Output of a DFT surrogate for possibly hypothetical materials (not simulated directly)

[ML-HSE06] Ba3SrTaNb3Cu7O5 [Cmmm]: predicted band-gap energy = 0.00 eV
[ML-r2SCAN+rVV10] amorphous 68.4HfO2·13.2Y2O3·9.2Al2O3·9.2La2O3 (remark: a learned potential made the glass): ΔEf = -3.72 eV per atom
[ML-r2SCAN+rVV10] amorphous Lu29Sb41Se17S13 (remark: a learned potential made the glass): tensile modulus = 44.9 GPa
[ML-r2SCAN] lithium tin telluride (Li2Sn2Te3) [R-3m]: predicted band-gap energy = 0.94 eV
[ML-r2SCAN+U] LaFeTeO6 [P312]: ε_inf = 4.09
[ML-HSE06 + spin-orbit coupling] GaSb0.75P0.25/In0.8125Ga0.1875As0.8125P0.1875, coherently strained to (001)-oriented AlAs0.25Sb0.75 (remark: this method failed a lab check): barrier height for holes going from GaP0.25Sb0.75 to In0.8125Ga0.1875As0.8125P0.1875 = 0.51 eV
[ML-r2SCAN+rVV10] Si8H30N4O12P4 [P-1]: average electron effective mass = 1.76 m₀
[ML-r2SCAN] Y4GaAl [C2/c], (21-1) surface: E_surf = 1.11 J m-2